Surrogate-model predictions

Calculations on migration of the P interstitial in Cu$_{2}$O (space group Pn$\bar{3}$m, #224) (cuprite, q=-1) with ML-DFT-r2SCAN yield a migration barrier of 0.89 eV.

With ML-DFT-r2SCAN, we obtain for migration of the Ru interstitial in O$_{2}$Zr (space group P4$_{2}$/nmc, #137) (tetragonal, q=+2) a migration barrier of 2.75 eV.

With surrogate DFT-HSE06, we obtain for migration of the P interstitial in Al$_{2}$O$_{3}$ (space group C2/m, #12) (θ-phase, q=+3) a migration barrier of 1.87 eV.

With ML-DFT-r2SCAN, we obtain for migration of the Se interstitial in HfO$_{4}$Zr (space group Pc, #7) (ordered ferroelectric, q=+2) a migration barrier of 1.41 eV.

With estimated DFT-r2SCAN, we obtain for migration of the C interstitial in BeO (space group P6$_{3}$mc, #186) (wurtzite, q=+4) a migration barrier of 2.5 eV.

Calculations on migration of the Ag interstitial in GaN (space group P6$_{3}$mc, #186) (wurtzite, q=+2) with estimated DFT-r2SCAN yield a migration barrier of 0.84 eV.

Calculations on V$_\text{Si}$-mediated Bi$_\text{Si}$ diffusion in CSi (space group F$\bar{4}$3m, #216) (3C, q=+2) with estimated DFT-HSE06 yield a migration barrier of 7.44 eV.

Calculations on V$_\text{Ta}$-mediated Cl$_\text{Ta}$ diffusion in NTa (space group P$\bar{6}$m2, #187) (WC-type) with ML-predicted DFT-r2SCAN yield a migration barrier of 3.76 eV.

Calculations on migration of the W interstitial in TeZn (space group F$\bar{4}$3m, #216) (zinc-blende, q=+3) with surrogate DFT-r2SCAN yield a migration barrier of 1.43 eV.

With ML-DFT-r2SCAN, we obtain for V$_\text{La}$-mediated Cu$_\text{La}$ diffusion in La$_{2}$O$_{3}$ (space group P$\bar{3}$m1, #164) (hexagonal, q=-4) a migration barrier of 1.56 eV.

Calculations on I migration by the interstitial mechanism in Si2N2O (space group Cmc21) (orthorhombic, charge -1) with estimated DFT-r2SCAN yield a migration barrier of 0.8 eV.

With ML-predicted DFT-r2SCAN, we obtain for migration of the N interstitial in Co (space group P6$_{3}$/mmc, #194) (hcp) a migration barrier of 1.12 eV.

With ML-estimated DFT-r2SCAN, we obtain for Cu migration by the interstitial mechanism in WSe2 (space group P63/mmc) (bulk 2H, charge +1) a migration barrier of 0.63 eV.

Calculations on V$_\text{As}$-mediated F$_\text{As}$ diffusion in AsGa (space group F$\bar{4}$3m, #216) (zinc-blende, q=+1) with estimated DFT-HSE06 yield a migration barrier of 2.58 eV.